Calculated results with some random noise added

approximate HSE06 run on monoclinic HfO2, Sc on Hf's site next to a vacancy of O (remark: at or just beyond a band edge in HSE06) finished: transition level above valence band (-2/-3) = 5.86 eV